I-42d AgGaTe2(101) on Pbcn MgNb2O6(100) | ML-r²SCAN+rVV10 with HSE06 band edges | barrier height for electrons going from MgNb2O6 to AgGaTe2: -1.5 eV
I4/mmm Ba2ZrS4(110) on C2/m MgMoO4(010) | ML-r²SCAN+rVV10 with HSE06 band edges | barrier height for electrons going from MgMoO4 to Ba2ZrS4: -1.5 eV
film of trigonal CaZn2P2(0001) on BSe(0001) (P-6m2) | ML-r²SCAN+rVV10 with HSE06 band edges | barrier height for electrons going from BSe to CaZn2P2: 0.1 eV
film of cubic KBr(100) on ferroelectric orthorhombic HfO2(100) | ML-r²SCAN+rVV10 with HSE06 band edges | barrier height for electrons going from HfO2 to KBr: 0.3 eV
P-4m2 InGaAs2(001) [zincblende (100)] on Fm-3m Xe(100) | ML-r²SCAN+rVV10 with HSE06 band edges | barrier height for electrons going from Xe to InGaAs2: -2.8 eV
film of orthorhombic BaZnF4(010) on monoclinic La2SiO5(010) | ML-r²SCAN+rVV10 with HSE06 band edges | barrier height for electrons going from La2SiO5 to BaZnF4: -1.3 eV
film of tetragonal CdZnTe2(100) [zincblende (110)] on γ-Ca2GeO4(010), lattice match 2 | ML-r²SCAN+rVV10 with HSE06 band edges | barrier height for electrons going from Ca2GeO4 to CdZnTe2: -1.2 eV
P63mc MgTe(11-20) on Imma Zn2SnO4(001) [spinel (100)] | ML-r²SCAN+rVV10 with HSE06 band edges | barrier height for electrons going from Zn2SnO4 to MgTe: 2.3 eV
Pnma Ca2SiO4(010) on P63/mmc GaS(0001) | ML-r²SCAN+rVV10 with HSE06 band edges | barrier height for electrons going from GaS to Ca2SiO4: 3.5 eV
film of orthorhombic Ca2Sn(100) on SnSe(010) (Cmcm) | ML-r²SCAN+rVV10 with HSE06 band edges | barrier height for electrons going from SnSe to Ca2Sn: 0.6 eV
film of GaSe(0001) (P6_3/mmc) on trigonal SiO2(10-11), lattice match 3 | ML-r²SCAN+rVV10 with HSE06 band edges | barrier height for electrons going from SiO2 to GaSe: -2.1 eV
film of cubic Ca3SnO(110) on orthorhombic Au2O3(010) | ML-r²SCAN+rVV10 with HSE06 band edges | barrier height for electrons going from Au2O3 to Ca3SnO: -0.4 eV
film of rhombohedral NaLuS2(10-14) on orthorhombic CaTiO3(100) | ML-r²SCAN+rVV10 with HSE06 band edges | barrier height for electrons going from CaTiO3 to NaLuS2: 1.5 eV
film of NaCl-type NaI(100) on cubic Y2O3(100), lattice match 2 | ML-r²SCAN+rVV10 with HSE06 band edges | barrier height for electrons going from Y2O3 to NaI: -0.3 eV
P-3m1 HfS2(0001) on P63mc BeO(10-10), fit 3 | ML-r²SCAN+rVV10 with HSE06 band edges | barrier height for electrons going from BeO to HfS2: -5.6 eV
film of rhombohedral CaCN2(01-12) on orthorhombic Bi2TeO6(010) | ML-r²SCAN+rVV10 with HSE06 band edges | barrier height for electrons going from Bi2TeO6 to CaCN2: 3.0 eV
film of HgO(100) (Fm-3m) on cubic Si(111) | ML-r²SCAN+rVV10 with HSE06 band edges | barrier height for electrons going from Si to HgO: -0.9 eV
film of tetragonal WO3(001) on trigonal CaCd2Sb2(0001) | ML-r²SCAN+rVV10 with HSE06 band edges | barrier height for electrons going from CaCd2Sb2 to WO3: -1.5 eV
film of cubic La2O3(110) on tetragonal ZnSnAs2(110), lattice match 2 | ML-r²SCAN+rVV10 with HSE06 band edges | barrier height for electrons going from ZnSnAs2 to La2O3: 1.7 eV
film of yellow TlI(001) on cubic antiperovskite Na3OCl(100) | ML-r²SCAN+rVV10 with HSE06 band edges | barrier height for electrons going from Na3OCl to TlI: -0.8 eV
film of cubic KHgF3(110) on monoclinic TaON(100) | ML-r²SCAN+rVV10 with HSE06 band edges | barrier height for electrons going from TaON to KHgF3: -1.6 eV
film of hexagonal SrP(10-10) on cubic CdS(100) | ML-r²SCAN+rVV10 with HSE06 band edges | barrier height for electrons going from CdS to SrP: 0.7 eV
P42/mnm MgF2(100) on Pnna GeAsSe(001) | ML-r²SCAN+rVV10 with HSE06 band edges | barrier height for electrons going from GeAsSe to MgF2: 2.2 eV
film of cubic CdTe(100) on zircon-type CaCrO4(110) | ML-r²SCAN+rVV10 with HSE06 band edges | barrier height for electrons going from CaCrO4 to CdTe: 0.9 eV